Pt3GeSi2 (P21/m, No. 11) / ML-r2SCAN meta-GGA / G-modulus 69 GPa
NiB/Si(110) stack / ML-r²SCAN with HSE06 band edges (remark: this method failed a lab check) / Schottky barrier to the conduction band 0.55 eV